ML estimates for possibly hypothetical materials (not first-principles results)

Calculations on BaGaAlS4 (space group P4/nbm) (at 300 kelvin) with ML-DFT (r2SCAN) yield a κL,c of 7 W/m-K.
Calculations on Ba5Si2O8F2 (space group P21/c) with ML-r2SCAN shifted to the HSE06 gap yield a static refractive index n(0) of 1.7.
Calculations on CsKNi(CAs)4 (space group C2/c) with ML-DFT (r2SCAN) yield a reflectance in the transparent region below the gap of 0.13.
Calculations on ZrSc3U2In6 (space group P4/mmm) with ML-DFT (r2SCAN) yield a reflectance at 450 nm of 49 %.
Calculations on Y3Pd4Ga4 (space group I-43m) with ML-DFT (r2SCAN) yield an interband ε2 at 1.5 eV of 24.
Calculations on ordered Zr0.5Ti0.5MnAl2VB2 (space group Immm) with ML-DFT (r2SCAN) yield a θD of 743 K.
With ML-DFT (r2SCAN), we obtain for Al3In2Cu24B3S32 (space group Cmmm) an energy of the lowest non-ferromagnetic order relative to the ferromagnetic state of 0 meV per magnetic atom.
With ML-r2SCAN+rVV10 and r2SCAN, we obtain for BaCaMgAsP (space group Cmc2_1) a mean LO phonon frequency ωLO of 28 meV.
With ML-DFT (r2SCAN), we obtain for CaUB2O7 (space group Pbcm) (at 300 K) a κ_lat (grain size 100 nm) of 1.7 W/m-K.
With ML-DFT (r2SCAN), we obtain for Dy3ScCu7Si5Pd2 (space group C2/m) (remark: 4f moments left out) a net spin moment of 0.00 Bohr magnetons per atom.
With ML-DFT (r2SCAN), we obtain for Nb5Al4Sb11Pd20 (space group Ibam) an electronic DOS at the Fermi energy of 0.40 per eV per atom.
With ML-DFT (r2SCAN), we obtain for LaMnPa2 (space group Pmmn) a stiffness matrix element C13 of 43 GPa.
Calculations on Pd6SbC (space group P4/mmm) with ML-DFT (r2SCAN) yield a stiffness matrix element C44 of 40 GPa.
With ML-DFT (r2SCAN), we obtain for LiV5Ga5Mo (space group C2/m) a stiffness matrix element C33 of 223 GPa.
Calculations on Mg3Al2Cr12S24 (space group I-4m2) with ML-DFT (r2SCAN) yield a hole effective mass in the ab plane of 6 m_0.
With ML-DFT (r2SCAN), we obtain for Ca2N2Se (space group P-1) a bulk modulus under hydrostatic loading of 56 GPa.
With ML-r2SCAN+U, we obtain for ZnCoW2O8 (space group P1) (at 300 kelvin) an isochoric volumetric heat capacity of 2.7 MJ/(m³ K).
With ML-DD-r2SCANH, we obtain for Sc2Ti3O9 (space group C2/m) an Eg^dir − Eg (DD-r2SCANH) of 0.08 eV.
Calculations on CaLaVO4 (space group Cc) with ML-r2SCAN+U and HSE06 yield a longitudinal piezoelectric e constant maximised over direction of 0.6 C/m2.
With ML-DFT (r2SCAN), we obtain for AgFe (space group P4/nmm) a logarithmic volume derivative of the magnetic moment of 0.4.
Calculations on Ag2MnSnSe4 (space group I-42m) with ML-DFT (r2SCAN) yield a TMF of 33 K.
With ML-DFT (r2SCAN), we obtain for Pd3Al (space group P63/mmc) a Ranganathan–Ostoja-Starzewski anisotropy index of 0.9.
With ML-hybrid DFT (HSE06), we obtain for ordered ZrBr0.6Cl0.4N (space group C2/c) a reflectance in the transparent region below the gap of 0.15.
With ML-DFT (r2SCAN), we obtain for La2VGa2Sn3Pt4S2 (space group P4/mmm) a stiffness matrix element C66 of 44 GPa.
With ML-r2SCAN+rVV10 and r2SCAN, we obtain for SrTeSe3 (space group Pna21) a polaron-renormalised hole mass of 0.4 m_0.
Calculations on Pt5Ga3 (space group C2/m) with ML-DFT (r2SCAN) yield a mean atomic volume of 15 Å3/atom.
Calculations on Y2TiRh4Pd3 (space group P-4m2) with ML-DFT (r2SCAN) yield an ε′(633 nm) of 0.
With ML-DFT (r2SCAN), we obtain for Ti6NbNi5 (space group Immm) a reflectance at 650 nm of 55 %.
Calculations on GdRu3B2 (space group P6/mmm) with ML-DFT (r2SCAN) yield an interband ε2 at 1 eV of 44.
With ML-DFT (r2SCAN), we obtain for Ti4Ru (space group R-3m) a bulk-to-shear modulus ratio of 2.1.
With ML-DFT (r2SCAN), we obtain for CoTiSe6 (space group Pnma) a reflectance at 650 nm of 43 %.